Al4SiO8 (C2/m), P on Si's site
functional: ML-r2SCAN with HSE06 band edges
remark: further charges may be stable
donor level (1+/0) below E<sub>c</sub>: 1.73 eV

Al5MoO9 (P-3)
functional: ML-r2SCAN meta-GGA
energy advantage of parallel spin alignment over the best alternative arrangement: -88 meV per magnetic atom

C2/m Nb6C5(11-1) on P21/c Ca3WO6(10-1), fit 2
functional: ML-r2SCAN+rVV10 with HSE06 band edges
remark: this method failed a lab check
hole barrier height: 3.95 eV

MgP<sub>4</sub> (magnesium tetraphosphide) (P2<sub>1</sub>/c), (100)-oriented surface, from the bulk band edges
functional: ML-HSE06 hybrid DFT
electron affinity (EA): 3.09 eV